crystal & symmetry & case & theory & remark & formation energy at the VBM for charge state 0 [eV] \\
\hline
orthorhombic CdSrS2 & Pna2_1, No. 33 & Eu(Sr), growth conditions most conducive to defect formation & ML-r2SCAN with HSE06 band edges & further charges may be stable & 0.0 \\